Q: What does ML-r2SCAN meta-GGA give for Ca2Au2Al3Ga (Cm)?
A: The bulk modulus is 70 GPa.

Q: What does ML-r2SCAN meta-GGA give for NaBaPS4 (I4/mcm, No. 140)?
A: The bulk modulus is 27 GPa.

Q: What does ML-r2SCAN meta-GGA give for KNb13O33 (Pmmm, No. 47)?
A: The bulk modulus is 77 GPa.

Q: What does ML-r2SCAN meta-GGA give for Mn5Pt (Cmmm, No. 65)?
A: The bulk modulus is 106 GPa.

Q: What does ML-r2SCAN meta-GGA give for Y6Ge2B (P-62m, No. 189)?
A: The bulk modulus is 68 GPa.

Q: What does ML-r2SCAN meta-GGA give for CaNi5Bi3 (Cmcm, No. 63)?
A: The bulk modulus is 88 GPa.

Task: estimate the ML-r2SCAN meta-GGA result for Na2Ba2In (P4/mbm).
Answer: bulk modulus 12 GPa

Q: What does ML-r2SCAN meta-GGA give for Th2ZrO (Cc, No. 9)?
A: The bulk modulus is 93 GPa.

Q: What does ML-r2SCAN meta-GGA give for BaYMg10 (Pmmm)?
A: The bulk modulus is 34 GPa.

Q: What does ML-r2SCAN meta-GGA give for PdCu6Ga (P-6m2)?
A: The bulk modulus is 159 GPa.

Q: What does ML-r2SCAN+U give for Ti2Mn(PO4)2 (P21/c, No. 14)?
A: The bulk modulus is 88 GPa.

Task: estimate the ML-r2SCAN meta-GGA result for Rh2PdCa4 (I4/mmm, No. 139).
Answer: bulk modulus 56 GPa